A fitted model's guesses (not first-principles results):

We ran ML-r2SCAN on Ba7CuAu4 in Cm and found that its formation energy from the elements is -0.5 eV atom⁻¹.
We ran ML-r2SCAN with HSE06 band edges on a NbGe2/AlN (000-1) Schottky junction (remark: this method failed a lab check) and found that its φBn is 2.6 eV.
When Ta5B6 in Cmmm is calculated with ML-r2SCAN, the modulus of elasticity in shear is 230 GPa.
We ran ML-r2SCAN on V7IrSe12(1 0 -1) surface in #11 and found that its E_vac − EF is 5.1 eV.
We ran ML-r2SCAN on MoCoP(0 1 3) surface in #62 and found that its E_vac − EF is 4.5 eV.
When titanium containing dissolved antimony at 650 kelvin is calculated with ML-r2SCAN, the GB segregation free energy is -0.3 eV.
We ran ML-DD-r2SCANH with spin-orbit coupling on Sr2SeF2 in #164 and found that its estimated band gap is 5.1 eV.
When ZrOSe in #24 is calculated with ML-r2SCAN, the me* is 0.8 mₑ.
When a sulfur antisite on the magnesium site (S_Mg) in Mg2HgTe2S in #35 is calculated with ML-HSE06 (remark: further charges may be stable), the (+1/0) charge transition level above the VBM is 0.5 eV.
When the Al0.875Ga0.125P0.8125Sb0.1875/AlP heterojunction on GaAs(110) is calculated with ML-HSE06 + spin-orbit coupling (remark: this method failed a lab check), the valence-band edge of Al0.875Ga0.125P0.8125Sb0.1875 above that of AlP is 0.5 eV.
When RbAgC2 in #123 is calculated with ML-HSE06, the estimated band gap is 3.4 eV.
We ran an ML model of the study of adsorption in HSE06+D4 (starting from r2SCAN's structures) on Sr4Al9Ga24(0 1 0) surface in #12 and found that its HSE06-D4 Ead of O is -1.4 eV.